Machine-learning estimates, not calculations

crystal; theory; remark; ideal work of separation (W_sep) [J m⁻²]
VH2 (111) (Fm-3m)/AlSb (111)A (F-43m) junction; estimated r2SCAN+rVV10; this method failed a lab check: work of separation; 0.84
NiAl (110) (Pm-3m)/NaBr (110) (Fm-3m) junction; estimated r2SCAN+rVV10; this method failed a lab check: work of separation; 0.47